Machine-learning estimates, not calculations

When a complex of Mo at a site normally held by Hf and one Li atom in place of a host Hf atom at nearest-neighbour separation in monoclinic HfO2 is calculated with ML-estimated HSE06, the fixed-charge binding energy (q = +2) is 0.31 eV.